# Estimates from a network trained on simulations for known or invented materials

## SrPb₂O₃ in #62, neutral strontium monovacancy (V_Sr), Sr-rich regime
ML-r2SCAN results
formation energy: 8.2 eV

## Hf₅Ge₂As₂ in #64, (100) slab
ML-r2SCAN results
work function: 4.4 eV

## Fm-3m Au(111) on P63/mmc Li3P(10-10), fit 4
ML-r2SCAN+rVV10 with HSE06 band edges results
remark: this method failed a lab check
electron barrier: 0.4 eV

## Na₂PbUO₆ in #146
ML-r2SCAN+rVV10, averaged at 300 K results
mean hole mass: 3.1 mₑ